Properties predicted by machine learning (not calculations)

amorphous Co71B20Si5Sn4
functional: ML-r2SCAN meta-GGA
remark: a learned potential made the glass
volumetric mass density: 8.17 g/cc